At the ML-r2SCAN+rVV10 level, 72.4Sc<sub>2</sub>O<sub>3</sub>·27.6SiO<sub>2</sub> glass (remark: a learned potential made the glass) shows a Young's modulus of 126 GPa.
At the ML-r2SCAN+rVV10 level, Pd<sub>5</sub>As<sub>3</sub> [C2/c] shows a formation energy of -0.32 eV per atom.